Surrogate-model predictions

surrogate r2SCAN+rVV10 gives the Ta2N(10-10) (P-31m)/Cu3NbS4(110) (P-43m) interface (remark: this method failed a lab check: work of separation) a separation work of 1.83 J m-2.